Estimates, from a fitted model

Columns: ML-estimated bandgap [eV]; ML-estimated thermal conductivity λ [W/(cm K)]
Al0.9Mn0.1N is 5.06, 0.182
EuHoO3 is 3.86, 0.0406
Zn1.25Mg0.75P is 1.37, 0.0277
SiAg2In2Te6 is 1.16, 0.0057
Rb3Y1.96Gd0.04B3O9 is 5.61, 0.0203
SmIn6AsS13 is 2.00, 0.0076
EuCdSbS4 is 1.75, 0.0099
Sr0.36La0.64CoO3 is 0.55, 0.0465
AgIn3Sb2Se2 is 0.34, 0.0159
K0.05Rb0.95I is 5.82, 0.0151
P2Se1.92S1.08 is 2.43, 0.0212
C12I10O is 1.51, 0.0170
Ce0.99Gd0.01O2 is 3.25, 0.109
Ag3SBr0.5Cl0.5 is 1.20, 0.00282
NaNdGeS4 is 3.09, 0.0127
KAlTe2 is 2.66, 0.0121